# Approximate values from a learned model for real and hypothetical materials

At the ML-r2SCAN meta-GGA level, orthorhombic GaPt₆Ta (Amm2) shows an estimated band gap of 0.00 eV.
At the ML-r2SCAN meta-GGA level, amorphous Fe₈₇Sr₄Si₉ (at.%) (remark: a learned potential made the glass) shows a density of 6.95 g/cm³.
At the ML model of a dielectric-dependent hybrid + spin-orbit coupling level, the interface of SrGeO₃ with KNbₓSb₁₋ₓO₃ (x = 0.25) (substrate: KNb₀.₂₅Sb₀.₇₅O₃(001)) (remark: this method failed a lab check) shows an electron barrier from the first layer into the second of 0.48 eV.
At the ML-HSE06 hybrid DFT level, orthorhombic Cu₃In₃₁P₃₃Zr (Cccm) shows an estimated band gap of 0.03 eV.
At the ML-HSE06 hybrid DFT level, amorphous Sb12Se88 (remark: a learned potential made the glass) shows an estimated gap without tail states of 1.79 eV.
According to ML-r2SCAN+rVV10, amorphous Ni₁₄Te₅₁Se₃₅ (at.%) (remark: a learned potential made the glass) has a Young's modulus of 20.8 GPa.
According to ML-r2SCAN meta-GGA, the (010) surface of Rb4Sr2SiAs4 (Cc) has an ionization energy of 1.99 eV.
According to ML-r2SCAN meta-GGA, the (1 3 0) surface plane of orthorhombic AuCd₂Y (Cmcm) has a surface energy of 0.97 J/m2.
At the ML-r2SCAN+U level, orthorhombic Ba₃O₈Rh₄ (Fmmm) shows a bulk modulus of 108 GPa.
According to ML-r2SCAN+rVV10, amorphous In₂O₃–SnO₂–MgO (53.8 mol% In₂O₃, 35.4 mol% SnO₂, 10.8 mol% MgO) (remark: a learned potential made the glass) has a Young's modulus of 114 GPa.
At the ML-r2SCAN meta-GGA level, rhombohedral C₂FeOZr₄ (R3̄m) shows a plasma frequency of 2.53 eV.
According to ML-r2SCAN+rVV10, tetragonal YB₄(100) on a hexagonal AlN(112̄0) substrate, fit 2 (remark: this method failed a lab check) has a work of separation of 1.96 J/m².
At the ML-r2SCAN meta-GGA level, tetragonal AgF₅Zr (I4̄2d) shows an estimated band gap of 3.51 eV.
At the ML-r2SCAN meta-GGA level, tetragonal BeNa₂SiTe₄ (I4̄) shows a mean electron mass of 0.68 m_e.
At the ML-r2SCAN with HSE06 band edges level, the Ga₂AsP(110)–YPd₃ interface (remark: this method failed a lab check) shows an electron barrier of 1.11 eV.
At the ML-r2SCAN+D3 level, amorphous As15Si14Se39Sb32 (remark: a learned potential made the glass) shows an estimated gap without tail states of 1.42 eV.